Compound  Space group  Method  Work function [eV]
Ba1 Ga1 Nb2(001) slab  Pmmn, No. 59  ML-r2SCAN+rVV10  2.3